Estimated by a model fitted to DFT

polar orthorhombic hafnium(IV) oxide in Pca21, orthorhombic, Mg–O defect pair (Mg_Hf–O_i)
functional: ML-estimated HSE06 hybrid DFT
pairing energy (energy cost of separating the pair) for Fermi level in the middle of the gap: -0.19 eV

m-zirconium(IV) oxide, Sr–K defect pair (Sr_Zr–K_i)
functional: ML-estimated HSE06 hybrid DFT
pairing energy (energy cost of separating the pair) for Fermi level in the middle of the gap: 0.65 eV

germanium, C–Cl defect pair (C_Ge–Cl_i)
functional: estimated HSE06 hybrid DFT
pairing energy (energy cost of separating the pair) for C_Ge (q = 0) + Cl_i (q = +1) → (C_Ge–Cl_i) (q = +1): 0.5 eV

beta-carborundum, Cl–Re defect pair (ClC–ReC)
functional: ML-estimated HSE06 hybrid DFT
pairing energy (energy cost of separating the pair) for Cl_C (q = +3) + Re_C (q = +2) → (Cl_C–Re_C) (q = +5): -2.02 eV

HfSiO4 in I41/amd, As on Hf's site next to Y on Hf's site
functional: ML-estimated HSE06 hybrid DFT
pairing energy (energy cost of separating the pair) for As_Hf (q = +1) + Y_Hf (q = -1) → (As_Hf–Y_Hf) (q = 0): 0.46 eV

gallium mononitride, Ta–Ta defect pair (TaGa–TaGa)
functional: ML-HSE06 hybrid DFT
pairing energy (energy cost of separating the pair) for Ta_Ga (q = 0) + Ta_Ga (q = 0) → (Ta_Ga–Ta_Ga) (q = 0): 0.97 eV

hexagonal boron nitride, K–P defect pair (KB–PB)
functional: surrogate HSE06 hybrid DFT
pairing energy (energy cost of separating the pair) for Fermi level at the conduction band minimum: 0.42 eV

low quartz (silicon(IV) oxide), Ag–H defect pair (Ag_Si–H_i)
functional: ML-HSE06 hybrid DFT
pairing energy (energy cost of separating the pair) for neutral defects: 6.39 eV

carbon in Fd-3m, cubic, Hf–Co defect pair (Hf_C–Co_i)
functional: surrogate HSE06 hybrid DFT
pairing energy (energy cost of separating the pair) for Hf_C (q = 0) + Co_i (q = +1) → (Hf_C–Co_i) (q = +1): 0.46 eV

cadmium(II) telluride, F–H defect pair (F_i–H_i)
functional: ML-predicted HSE06 hybrid DFT
pairing energy (energy cost of separating the pair) for neutral defects: 2.03 eV

β-trisilicon tetranitride in P63/m, hexagonal, Zr–C defect pair (Zr_Si–C_i)
functional: ML-estimated HSE06 hybrid DFT
pairing energy (energy cost of separating the pair) for Zr_Si (q = 0) + C_i (q = +1) → (Zr_Si–C_i) (q = +1): 0.64 eV

cubic boron monoarsenide in F-43m, cubic, W–Li defect pair (W_B–Li_i)
functional: ML-estimated HSE06 hybrid DFT
pairing energy (energy cost of separating the pair) for Fermi level at the valence band maximum: -1 eV

aluminium nitride, Ti–Li defect pair (Ti_Al–Li_i)
functional: estimated HSE06 hybrid DFT
pairing energy (energy cost of separating the pair) for Ti_Al (q = -1) + Li_i (q = +1) + e⁻ → (Ti_Al–Li_i) (q = -1): 1.26 eV

zinc monoxide, Sn–Li defect pair (Sn_Zn–Li_i)
functional: estimated HSE06 hybrid DFT
pairing energy (energy cost of separating the pair) for Fermi level at the valence band maximum: -0.95 eV

α-quartz GeO2 in P3121, Ga on Ge's site next to interstitial Mn
functional: ML-estimated HSE06 hybrid DFT
pairing energy (energy cost of separating the pair) for Fermi level in the middle of the gap: 2.28 eV

elemental silicon, In–Mn defect pair (In_Si–Mn_i)
functional: ML-HSE06 hybrid DFT
pairing energy (energy cost of separating the pair) for neutral defects: 1.54 eV